{"formula": "CaZr2Zn", "sg": "No. 99", "xc": "ML-DFT-r2SCAN", "L* value": 80}